According to ML-r²SCAN+rVV10 on a learned potential's paths, migration of the F vacancy in C$_{2}$H$_{12}$FFeN$_{6}$O$_{8}$S$_{2}$ [No. 15] (ion charge: -1, path: the easiest) has a migration barrier of 1.86 eV.
At the ML-r2SCAN level, Ca$_{2}$SrSi$_{6}$O$_{12}$N$_{2}$ [No. 147] (temp. 300 K) shows an isotopically pure lattice thermal conductivity of 2.41 W/(m K).